All results below come from a machine-learned surrogate that estimates what the named method would give; none is a calculation or measurement. Some random noise has been added.

For a system consisting of an interstitial titanium atom at the interface of Si(001) with an overlayer of LaB6 (remark: an idealized interface), the ML-estimated DFT-r2SCAN dopant segregation energy (positive if the dopant prefers the semiconductor interior to every interface site) is -1.9 eV.
The table lists the ML-estimated DFT-HSE06 pairing energy for neutral defects (> 0 is attractive) for a strontium–phosphorus defect pair (Sr_{Ga}–P_{O}) in beta-gallia (C2/m) as 1.1 eV.
Result for the Pd interstitial next to the F interstitial in 4H-SiC, ML-estimated DFT-HSE06 level, binding energy Eb (neutral defects, energy released on pairing): 3.1 eV.
When an interstitial boron atom sitting between the Be film and the Si(110) surface (remark: an idealized interface) is treated with ML-estimated DFT-r2SCAN, the dopant segregation energy is -3.3 eV.
ML-estimated DFT-r2SCAN energy of segregation (dopant at the optimal interface site minus dopant in the semiconductor) for arsenic substituting for Si at the interface of WGe2 on Si(001) (remark: an idealized interface): -1.0 eV.
The value we adopt for the ML-estimated DFT-r2SCAN dopant segregation energy of an interstitial sodium atom where amorphous SiO2 meets Si(001) (remark: an idealized interface; a learned potential made the glass) is -3.6 eV.
For a system consisting of an interstitial aluminum atom at the buried interface of TaAl3-covered Ge(110) (remark: an idealized interface), the ML-estimated DFT-r2SCAN segregation energy is -1.7 eV.
The ML-estimated r2SCAN+rVV10 number for the interfacial work of separation of an interface holding carbon at an areal density of 13.0 nm^-2 between Ni(111) and Hf-terminated SrHfO3(010) (orthorhombic perovskite structure) (remark: this method failed a lab check: a work of adhesion's change between two substrates) is 0.9 J/m2.
ML-estimated DFT-HSE06 predicts the binding energy (positive if they attract) (between neutral defects) for the (V_F + Te_F) complex in cubic CaF2 to be about 3.96 eV.
Method: ML-estimated DFT-r2SCAN; property: best-site segregation energy (interface minus semiconductor interior); structure: Hf5Ga3 on SiGe(110) with zinc substituting for Si at the interface (remark: an idealized interface); value: -1.63 eV.
When a substitutional silver impurity at the silicon site adjacent to a substitutional palladium impurity at the silicon site in zinc-blende SiGe (#216, ordered mixed crystal) is treated with ML-estimated DFT-HSE06, the binding energy (neutral defects, positive means attraction) is 0.0 eV.
Within the ML-estimated DFT-r2SCAN approximation, the segregation energy for Pt2Ge on Si(111) with one silver atom in an interstitial position at the interface (remark: an idealized interface) takes the value -1.96 eV.
Q: What is the ML-estimated DFT-r2SCAN segregation energy (minimum dopant energy over interface sites minus its energy within the semiconductor) for bismuth occupying one Si site at the plane of contact between ErAu (relaxed from COD 1510124) and Si(111) (remark: an idealized interface)? A: -1.1 eV.
